# Values estimated by a neural network for known or invented materials (not simulated directly)

| Compound | Space group | Theory | Remark | Estimated E_gap [eV] |
|---|---|---|---|---|
| NaFr2SbCl6 | Fm-3m, no. 225 | ML-HSE06 hybrid DFT | - | 3.90 |
| ZrPt6Zn5 | Cmmm | ML-HSE06 hybrid DFT | - | 0.00 |
| Ag2VO4 | Cmcm | ML-HSE06 hybrid DFT | - | 0.00 |
| Ag2TeI4O14 | Pmn21 | ML-HSE06 hybrid DFT | - | 2.94 |
| MgHo2Se4 | Fd-3m, no. 227 | ML-HSE06 hybrid DFT | 4f levels left out | 2.18 |
| Zr6MoN4 | Cmcm | ML-HSE06 hybrid DFT | - | 0.00 |
| Zr3RaCa2O9 | Pnma, no. 62 | ML-HSE06 hybrid DFT | - | 5.15 |
| LiAsF | C2/m | ML-HSE06 hybrid DFT | - | 1.34 |
| Nb2Ti3Mn3O16 | P1, no. 1 | ML-HSE06 hybrid DFT | - | 2.41 |
| BVO4 | C222_1, no. 20 | ML-HSE06 hybrid DFT | - | 4.26 |
| S4KCl5 | I4, no. 79 | ML-HSE06 hybrid DFT | - | 3.29 |
| Ca2HOAt | C2/m | ML-HSE06 hybrid DFT | - | 4.05 |